Rough figures, taken from calculations and perturbed at random.

Applied to the carbon–tungsten complex (C_O–W_In) in bixbyite In2O3 (remark: a level of C_O–W_In may be missing), approximate r2SCAN gives the E_rel (lowest found at r = 4.3 Å, q = +1, zero at the nearest pair) as about 1.73 eV.
Using approximate r2SCAN, we find that the E_rel (lowest found at r = 4.52 Å, q = 0, zero at the nearest pair) for the boron–nitrogen complex (B_Si–N_Si) in diamond cubic Si (Fd-3m) is 0.2 eV.
Entry for Cl on O's site next to Zn on Ga's site in β-Ga2O3 (C2/m): approximate r2SCAN E_rel (lowest found at r = 4.49 Å, q = 0, zero at the nearest pair) = 0.5 eV.
Density functional theory with approximate r2SCAN puts the E_rel (lowest found at r = 4.92 Å, q = -3, zero at the nearest pair) for the carbon–lanthanum complex (C_O–La_Hf) in monoclinic HfO2 at about -0.74 eV.
We report the approximate r2SCAN E_rel (lowest found at r = 4.11 Å, q = -1, zero at the nearest pair) for the gallium–nitrogen complex (Ga_In–N_O) in bixbyite In2O3 (Ia-3) as -0.02 eV.
The approximate r2SCAN value of the E_rel (lowest found at r = 4.76 Å, q = +3, zero at the nearest pair) for the fluorine–vacancy complex (F_O–V_O) in rutile SnO2 is -0.06 eV.
Within the approximate r2SCAN approximation, the E_rel (lowest found at r = 4.01 Å, q = 0, zero at the nearest pair) for the boron–bismuth complex (B_Ge–Bi_Ge) in Ge-I takes the value 0.2 eV.
The approximate r2SCAN data give the E_rel (lowest found at r = 4.18 Å, q = -2, zero at the nearest pair) for N on O's site next to Sc on Hf's site in HfO2 (Pca21) as about -0.08 eV.
